Estimates, from a fitted model

For each compound: ML-estimated bulk modulus K [GPa]; ML-estimated thermal conductivity λ [W/(m K)]
Na3AuO3, 46.9 2.18
Er2Si4As6C, 68 3.22
Ta1.92Nb0.08H, 206 32.5
Sb1.6As0.4S3, 26.5 0.95
Ti0.9Ru0.1B1.97, 246 61
Ti4AlC3, 176 33.7
Ca0.92Ni4Sb9.7Sn2.3, 80 11.0
Zr2GaB2Pt5, 218 7.4